Learned estimates of DFT results for real and hypothetical materials.

- SrSi7P10 [P1, #1], v_P: ML-DD-RSH-CAM (remark: further charges may be stable) acceptor ionization energy (0/−) 1.15 eV
- SrMg9Ag3 [C2/m]: ML-DFT-r2SCAN bulk modulus B 45.3 GPa
- Zn2SnAs2Te [P21/c], temperature: 300: ML-r2SCAN+rVV10 r2SCAN-BTE orientationally averaged lattice thermal conductivity at 300 K in the isotopically pure limit 9.4 W/mK
- AgRh3O5(100) slab [P2_1, #4]: ML-DFT-r2SCAN E_vac − E_VBM 4.71 eV